## AlAs$_{0.5}$Sb$_{0.5}$/Al$_{0.125}$Ga$_{0.875}$As$_{0.4375}$Sb$_{0.5625}$ heterojunction, (110) orientation, at the in-plane lattice constant of InAs
ML-HSE06 + spin-orbit coupling results
remark: this method failed a lab check
hole barrier from the first layer into the second: -0.44 eV

## AlAc$_{3}$S$_{6}$ (Cmc2$_{1}$), Al/S site exchange, charge: 0
ML-r2SCAN+rVV10 results
energy to exchange two nearby atoms: 6.85 eV

## InAs$_{0.3125}$P$_{0.6875}$/GaAs heterojunction, (001) orientation, at the in-plane lattice constant of Al$_{0.5625}$Ga$_{0.4375}$As
ML-HSE06 + spin-orbit coupling results
remark: this method failed a lab check
electron barrier from the first layer into the second: 0.28 eV

## Pt (Fm$\bar{3}$m), single molybdenum impurity atom
ML-r2SCAN meta-GGA results
heat of solution from its element: -1.81 eV